Estimates for ideal, clean interfaces

{"compound": "orthorhombic TiGe2(001)/rhombohedral RbLaS2(10-14) interface", "method": "ML-estimated r2SCAN+rVV10", "remark": "this method failed a lab check: work of separation", "work of separation [J/m²]": 0.78}
{"compound": "monoclinic Cu2SiS3(010)/cubic CaO(100) interface", "method": "ML-estimated r2SCAN+rVV10", "work of separation [J/m²]": 0.85}
{"compound": "cubic CoSi2(111)/tetragonal InGaSb2(100) [zincblende (110)] interface", "method": "ML-estimated r2SCAN+rVV10", "remark": "this method failed a lab check: work of separation", "work of separation [J/m²]": 1.36}
{"compound": "hexagonal Be(0001)/bcc Mo(100) interface", "method": "ML-estimated r2SCAN+rVV10", "work of separation [J/m²]": 4.25}
{"compound": "Ga(010)/AlF3(01−12) interface", "method": "ML-estimated r2SCAN+rVV10", "remark": "this method failed a lab check: a work of adhesion's change between two substrates", "work of separation [J/m²]": 0.33}
{"compound": "cubic MgAg(110)/hexagonal VB2(10-11) interface", "method": "ML-estimated r2SCAN+rVV10", "work of separation [J/m²]": 2.39}
{"compound": "R-3c Zr3O(11-23) on P42/mnm TaO2(100)", "method": "ML-estimated r2SCAN+rVV10", "work of separation [J/m²]": 2.7}
{"compound": "Ibam SiSe2(110) on Fm-3m RbF(100)", "method": "ML-estimated r2SCAN+rVV10", "work of separation [J/m²]": 0.16}
{"compound": "orthorhombic Sc2S3(001)/orthorhombic Sr2SnS4(100) interface", "method": "ML-estimated r2SCAN+rVV10", "work of separation [J/m²]": 0.77}
{"compound": "Pnma BaSi2O5(100) on R-3m RbLuO2(10-14)", "method": "ML-estimated r2SCAN+rVV10", "work of separation [J/m²]": 0.8}
{"compound": "β-WP2(021)/monoclinic TaAs2(20-1) interface", "method": "ML-estimated r2SCAN+rVV10", "work of separation [J/m²]": 1.37}
{"compound": "hexagonal Sc5Si3(10-10)/CsCl-type NdCd(100) interface", "method": "ML-estimated r2SCAN+rVV10", "work of separation [J/m²]": 2.35}
{"compound": "Sb(0001)/ZrC(001) interface", "method": "ML-estimated r2SCAN+rVV10", "remark": "this method has passed no lab check, and failed one on pairs that react", "work of separation [J/m²]": 0.77}
{"compound": "cubic LaMg2(100)/PbFCl-type CaHBr(001) interface", "method": "ML-estimated r2SCAN+rVV10", "remark": "this method failed a lab check: work of separation", "work of separation [J/m²]": 0.28}
{"compound": "Ga(010) on Ti-ended Ti2AlC(0001) (211 MAX structure)", "method": "ML-estimated r2SCAN+rVV10", "remark": "this method has passed no lab check, and failed one on pairs that react", "work of separation [J/m²]": 3.79}
{"compound": "Pnma Ir2Si(001) on Pmmn RuB2(110)", "method": "ML-estimated r2SCAN+rVV10", "work of separation [J/m²]": 4.42}
{"compound": "WC-type ZrTe(11-20)/tetragonal YB4(110) interface", "method": "ML-estimated r2SCAN+rVV10", "work of separation [J/m²]": 2.24}
{"compound": "hexagonal Zr(0001)/trigonal CaMg2As2(0001) interface", "method": "ML-estimated r2SCAN+rVV10", "remark": "this method failed a lab check: work of separation", "work of separation [J/m²]": 1.5}
{"compound": "Mg(0001)/ScN(001) interface", "method": "ML-estimated r2SCAN+rVV10", "remark": "this method failed its lab check", "work of separation [J/m²]": 0.97}
{"compound": "Im-3m Fe(110) on Cmcm Zr3AlN(001)", "method": "ML-estimated r2SCAN+rVV10", "work of separation [J/m²]": 3.84}
{"compound": "monoclinic Ga2O3(100)/tetragonal ZnGa2Te4(100) interface", "method": "ML-estimated r2SCAN+rVV10", "work of separation [J/m²]": 0.21}
{"compound": "β-TeO3(0001)/tetragonal MnF2(100) interface", "method": "ML-estimated r2SCAN+rVV10", "work of separation [J/m²]": 0.91}
{"compound": "tetragonal ZnF2(101)/orthorhombic Al4CO4(010) interface", "method": "ML-estimated r2SCAN+rVV10", "work of separation [J/m²]": 2.05}
{"compound": "P6/mmm YB2(10-11) on P-3m1 Ta2C(0001)", "method": "ML-estimated r2SCAN+rVV10", "work of separation [J/m²]": 3.82}
{"compound": "Pm-3m YPd3(110) on Pbam Bi2Al4O9(100)", "method": "ML-estimated r2SCAN+rVV10", "remark": "this method failed a lab check: work of separation", "work of separation [J/m²]": 2.44}
{"compound": "orthorhombic ZrGe2(010)/tetragonal ZrS(001) interface", "method": "ML-estimated r2SCAN+rVV10", "work of separation [J/m²]": 1.51}
{"compound": "AlB2-type ThNi2(10-10)/cubic SrF2(110) interface", "method": "ML-estimated r2SCAN+rVV10", "remark": "this method failed a lab check: work of separation", "work of separation [J/m²]": 1.08}
{"compound": "half-Heusler NbFeSb(110)/cubic InAs(110) interface", "method": "ML-estimated r2SCAN+rVV10", "work of separation [J/m²]": 2.27}
{"compound": "C15 LuIr2(100)/cubic AgCl(110) interface", "method": "ML-estimated r2SCAN+rVV10", "remark": "this method failed a lab check: work of separation", "work of separation [J/m²]": 2.25}
{"compound": "Fe(110)/BaWO4(001) interface", "method": "ML-estimated r2SCAN+rVV10", "remark": "this method failed a lab check: a work of adhesion's change between two substrates", "work of separation [J/m²]": 1.07}
{"compound": "hexagonal CrSb(10-10)/cubic ScPt3(100) interface", "method": "ML-estimated r2SCAN+rVV10", "work of separation [J/m²]": 2.82}
{"compound": "R-3m CuInO2(11-20) on P-62m SrAs(10-10)", "method": "ML-estimated r2SCAN+rVV10", "work of separation [J/m²]": 1.6}